Machine-learning estimates, not calculations

We ran ML-predicted r2SCAN+rVV10 on TbTe (100)/AgCl (100) (remark: this method failed a lab check: work of separation) and found that its work of separation is 1.12 J/m².